A fitted model's guesses for possibly hypothetical materials.

Compound & Space group & Case & Functional & Remark & Result \\
\hline
KxAg1−xNbO3 (x = 0.5)/BaxPb1−xSnO3 (x = 0.5) heterojunction grown on Ba0.5Sr0.5Zr0.75Hf0.25O3(001) & - & - & an ML model of a dielectric-dependent hybrid with spin–orbit coupling & this method failed a lab check & hole barrier from the first layer into the second 0.46 eV \\
Ge2Nd2O7 & #2 & - & ML-HSE06 & - & static permittivity 14.2 \\
Cr8Cu2Ir3 & #2 & - & ML-r²SCAN & - & plasma frequency 2.00 eV \\
CaPd6Zn5 & #65 & - & ML-r²SCAN & - & shear modulus 45.1 GPa \\
C3H9N9O2 & #4 & neutral H vacancy, at the H-rich extreme & ML-r²SCAN+rVV10 & - & defect formation energy 1.89 eV \\
ordered inverse spinel Ga2MgO4 & #91 & (110) face & ML-r²SCAN & - & ionization energy 6.42 eV \\
amorphous (HfO2)0.953(Ta2O5)0.047 & - & - & ML-r²SCAN with HSE06's shift & a learned potential made the glass; this method failed a lab check & predicted Tauc gap 5.15 eV \\
amorphous Ti86Si14 oxide & - & - & ML-r²SCAN+rVV10 & a learned potential made the glass & formation energy -3.24 eV/atom \\
Y3Sc in contact with amorphous ZrO2 & - & - & ML-r²SCAN & a learned potential made the glass & unrelaxed work of separation 4.89 J/m² \\
MgMnO6Sb2 & #12 & - & ML-r²SCAN+U, with HSE06's ε∞ & - & static permittivity 14.9 \\
Pnma Ni2Ge(001) on P63/mmc LiNbO2(0001) & - & - & ML-r²SCAN+rVV10 & this method failed a lab check & work of separation 1.16 J/m² \\
P42/mnm SnO2(100) on Pm-3m SrTiO3(100) & - & - & ML-r²SCAN+rVV10 with HSE06 band edges & - & valence offset (film less substrate) -0.81 eV \\